Estimates, from a fitted model

# ML-estimated static dielectric constant; ML-estimated coefficient of linear thermal expansion [10⁻⁶/K]; ML-estimated formation enthalpy [eV/at.]; ML-estimated Debye temperature θ_D [K]
sodium lutetium chloride Na3LuCl6 = 6.2, 31.5, -2.3, 220
EuSbO4 = 14, 6.5, -2.6, 410
holmium magnesium manganese oxide Ho2MgMnO6 (P21/c) = 17, 9.6, -3.2, 490
ErV0.3P0.7O4 = 10, 5.3, -3.3, 460
AlMn3Na3O15Yb = 8, 15.1, -1.9, 340
ordered K0.5Rb0.5NO3 = 4.6, 40.9, -1.0, 230
BeHInO5Si = 8, 6.9, -2.5, 580
praseodymium borate (R-3c) = 14, 12.5, -3.4, 450
Cl6IrNa3O12 = 6.2, 35.1, -0.57, 210
barium nickel manganese oxide Ba2NiMn2O7 (P-421m) = 15, 10.5, -2.3, 370
Pb4HoSc3O10 = 49, 9.4, -2.6, 300
lutetium tantalum titanium sulfide LuTaTiS6 (Pbcn) = 35, 12.9, -1.5, 270
BCdGdS4 (Pnma) = 13, 9.9, -1.2, 270
calcium bismuth niobium oxide Ca3BiNb3O12 = 38, 9.2, -2.9, 420
barium cobalt oxide Ba3Co2O6 = 15, 12.7, -2.3, 300
lithium cobalt nickel oxide Li0.67Co0.98Ni0.02O2 = 12, 13.2, -1.6, 480
potassium silver nickel fluoride K0.3Ag0.7NiF3 = 7.1, 17.9, -2.1, 330
yttrium zirconium zinc oxide Y2ZrZnO6 = 20, 9.1, -3.5, 490
Li0.85Cs0.15Cl = 10, 45.6, -2.2, 300
cesium aluminum bismuth oxide Cs2Al2Bi2O7 = 11, 13.8, -2.2, 240
BrCa3O4P = 9, 15.6, -3.1, 390
BaTb2SrO5 (P4/mbm) = 21, 11.3, -3.5, 370
AlBeGeHO5 = 7.1, 6.3, -2.5, 710
CoS4Sb2 = 31, 14.7, -0.36, 220
LaHO2 = 18, 12.0, -2.8, 340
Zn0.5917Ni0.0183Mn0.45Fe1.94O4 = 16, 8.1, -1.8, 520
neodymium hafnium oxide NdHfO4 (I41/amd) = 19, 7.7, -3.8, 420
Ba4FeNbO8 = 27, 11.8, -2.9, 360
BaZr0.99Ti0.01Ge3O9 = 10, 2.2, -2.6, 410
yttrium holmium oxide YHoO3 = 17, 8.5, -3.9, 450
gallium indium nitride Ga0.71In0.29N = 11, 4.4, -0.51, 530
calcium strontium manganese selenide Ca0.8Sr0.2MnSe3 = 15, 14.9, -1.2, 240